Estimates, from a fitted model

# ML-estimated coefficient of thermal conductivity [W m⁻¹ K⁻¹]
LiNi2Ge2B3 is 29
Gd1 O8 Rb1 Te2 is 2.7
RbHSeO3 (P212121) is 1.0
Cu$_{3}$NbS$_{3.52}$Se$_{0.48}$ (P-43m, no. 215) is 3.0
Pb2 Pt3 S2 (R-3m, no. 166) is 2.4
TeTiS (P-3m1) is 4.4
Sc$_{0.2}$Yb$_{1.8}$Si$_{2}$O$_{7}$ is 4.2
Re$_{0.3}$V$_{0.7}$O$_{3}$ is 3.2
In1 Pb1 Te3 is 0.51
Cl3 H4 O11 Yb1 is 1.6
Ca1 Nd2 Se4 is 1.4
S2 Te1 is 1.8
Te0.99SeO0.01 is 1.5
O$_{0.6}$Zr$_{4.4}$Sb$_{3}$ (P6$_{3}$/mcm, no. 193) is 4.4
Ag1 Cr2 Li1 Se4 is 0.9
Na6Sn1.2Ge0.8S7 is 1.2
AlSBr (Pmmn) is 3.0
CdSnP$_{1.7}$N$_{0.3}$ (I-42d, no. 122) is 3.3
O30 P7 V5 is 5.0
La1 Sb1 Ti1 is 2.0
Na$_{0.85}$Cs$_{0.15}$Br is 1.3
Co4 Dy1 P12 is 7.9
Br2 Ce1 O2 Sb1 is 1.3
Bi1 Cl2 Cu1 Se1 is 0.8